Estimates for ideal, clean interfaces

Fd-3m YNi2(111) on top of C2/c CaGa4O7(20-1) / surrogate r2SCAN+rVV10 (remark: this method failed a lab check: work of separation) / separation work: 3.4 J m⁻²
P-3m1 Ni2In3(0001) on top of Pm-3m Ni3Ge(111) / surrogate r2SCAN+rVV10 / separation work: 2.45 J m⁻²
P6/mmm NbB2(0001) on top of P6/mmm YGa2(0001) / surrogate r2SCAN+rVV10 / separation work: 3.83 J m⁻²
Fm-3m BaF2(110) on top of C2/m Zn2V2O7(110) / surrogate r2SCAN+rVV10 / separation work: 0.59 J m⁻²